Estimates for ideal, clean interfaces

compound & functional & remark & work of separation [J/m²] \\
\hline
Rh(111)/LaPO4(001) (monazite structure) stack & surrogate r2SCAN+rVV10 & this method failed a lab check: a work of adhesion's change between two substrates & 0.94 \\